Estimates, from a fitted model

# ML-estimated Poisson ratio; ML-estimated Debye temperature Θ_D [kelvin]; ML-estimated highest optical mode frequency [cm⁻¹]
CrCoY is 0.34, 282, 260
Y₂ErIn₈Co₃ is 0.27, 256, 240
Ba₃Mo₄O₁₃ is 0.29, 343, 850
VAuS₄ (P2/m, monoclinic) is 0.26, 216, 490
Li₆.₆₇Sn₁.₉Si₀.₁ (Cmmm, orthorhombic) is 0.21, 343, 400
La₃Au₇ is 0.38, 151, 140
NaNb₃N₅ is 0.27, 513, 780
Si₀.₈Pb₀.₂C₁.₀₁₇B₀.₀₁₅ is 0.19, 704, 950
TaNbGaB is 0.24, 422, 620
HfTiGeN is 0.27, 406, 550
Mg₀.₉₄Mn₀.₀₆H₂O₂ is 0.18, 570, 4000
Ba0.42Ni4Sb8.8Sn3.2 is 0.26, 259, 210
Eu₄O₃N₂ is 0.27, 336, 470
La₄Sn₅O₁₆ is 0.29, 495, 700
MgSeO₄ is 0.23, 482, 980
ordered TiSn₀.₅Si₀.₅ is 0.27, 415, 420
BaSr4Co2N4 is 0.29, 267, 640
Zn₃Sb₁.₉₉Te₀.₀₁ is 0.33, 208, 190
SiO₁.₂S₀.₈ is 0.17, 402, 1000
Ba0.92Ni4Sb6.57Sn5.43 is 0.27, 269, 210
MgCr₁.₀₄Rh₀.₉₆O₄ is 0.33, 520, 660
Zr2CoC is 0.29, 413, 580
ZrSi3 is 0.19, 592, 420
Ag₂MnV is 0.31, 291, 250